Estimates for ideal, clean interfaces

estimated r2SCAN+rVV10 gives a film of hexagonal Nb3Se4 (10-10) on body-centered cubic Nb (100) an ideal work of separation of 2.3 J/m².
estimated r2SCAN+rVV10 predicts that a film of orthorhombic perovskite YScO3 (001) on cubic SrTiO3 (110) has an ideal work of separation of 3 J/m².